ML estimates for real and hypothetical materials (not first-principles results):

Compound	Symmetry	Theory	Remark	Highest zone-center phonon frequency [cm⁻¹]
CsMg2Br5	C2/c, monoclinic	ML-r2SCAN+rVV10	without LO-TO splitting	304